# Machine-learning estimates for real and hypothetical materials

YZr17Ga4Re5B18Os in No. 166 by ML-PBEsol => density 8.63 g/cm³
Mg4AlIn3 in No. 123 by ML-r2SCAN => elastic constant (C66) 23.2 GPa
Sr2Zr3O8 in No. 12 by ML-r2SCAN + SOC => conduction spin splitting coefficient α 0.0000 eV Å
Rh2MoO6 in No. 136 by ML-r2SCAN => predicted band gap with spin-orbit coupling 0.00 eV